Properties predicted by machine learning for materials that may not exist (not simulated directly)

When Cr(110) bonded to MoSi-terminated Mo$_5$Si$_3$(110) is calculated with ML-r2SCAN+rVV10 (remark: this method failed a lab check), the work of separation is 4.4 J/m².